ML-DFT (r2SCAN) predicts that Sn₃Ti₃Co₂(0001) surface (No. 193) has a surface formation energy of 1.21 J m-2.

ML-HSE06 with spin–orbit coupling gives the HgₓZn₁₋ₓTe (x = 0.625)–MgTe heterointerface, pseudomorphic on Hg₀.₆₂₅Zn₀.₃₇₅Te(001) (remark: this method failed a lab check) a conduction-band edge of MgTe above that of Hg₀.₆₂₅Zn₀.₃₇₅Te of 1.54 eV.

ML-DFT (r2SCAN) predicts that melt-quenched amorphous Ti–Bi–Hf–O (21.6 at.% Ti, 8.7 at.% Bi, 4.5 at.% Hf and 65.2 at.% O) (remark: a learned potential made the glass) has an ε(0) of 29.6.

ML-r2SCAN with HSE06 band edges gives the ZrGe/AlN(10-10) interface (remark: this method failed a lab check) an electron barrier height of 2.35 eV.

ML-r2SCAN+rVV10 with HSE06 band edges gives selenium on the tellurium site in Mg₂TeSe (No. 8) (in the growth regime where the defect forms most readily) (remark: further charges may be stable) a defect formation energy at mid-gap of 0.05 eV.

ML-r2SCAN+U predicts that TaCrMn₂O₆ (No. 155) has a conduction-band effective mass of 2.31 m₀.

ML-r2SCAN+rVV10 gives the cubic LaZn(111)/tetragonal LaOF(001) interface, lattice match 3 (remark: this method failed a lab check) an interface separation energy of 1.23 J m-2.

ML-r2SCAN+U predicts that MnGeTeO₆ (No. 150) has a formation energy of -1.67 eV per atom.